Estimates for ideal, clean interfaces

{"formula": "Pt(100) (Fm-3m) deposited on Pd(111) (Fm-3m)", "xc": "ML-predicted r²SCAN+rVV10", "work of separation [J/m²]": 3.86}
{"formula": "Fd-3m Si(111) on P212121 Ag2SiO3(010)", "xc": "ML-predicted r²SCAN+rVV10", "work of separation [J/m²]": 2.59}
{"formula": "TiTc(100) (Pm-3m) deposited on PtTe₂(0001) (P-3m1)", "xc": "ML-predicted r²SCAN+rVV10", "work of separation [J/m²]": 2.23}
{"formula": "Pm-3m LuMg(100) on Fdd2 Ba3P4(010)", "xc": "ML-predicted r²SCAN+rVV10", "remark": "this method failed a lab check: work of separation", "work of separation [J/m²]": 1.88}
{"formula": "Pd(100) (Fm-3m) deposited on Cu₂CdSnS₄(001) (I-42m)", "xc": "ML-predicted r²SCAN+rVV10", "remark": "this method failed a lab check: work of separation", "work of separation [J/m²]": 1.63}
{"formula": "La₄Ti₃O₁₂(10-14) (R-3) deposited on B₆O(01-12) (R-3m)", "xc": "ML-predicted r²SCAN+rVV10", "work of separation [J/m²]": 1.78}
{"formula": "Ba₂ZnN₂(001) (I4/mmm) deposited on FeAs₂(101) (Pnnm)", "xc": "ML-predicted r²SCAN+rVV10", "work of separation [J/m²]": 1.03}
{"formula": "P63/mmc Ta2GaC(0001) on Fm-3m SrF2(111)", "xc": "ML-predicted r²SCAN+rVV10", "remark": "this method failed a lab check: work of separation", "work of separation [J/m²]": 0.61}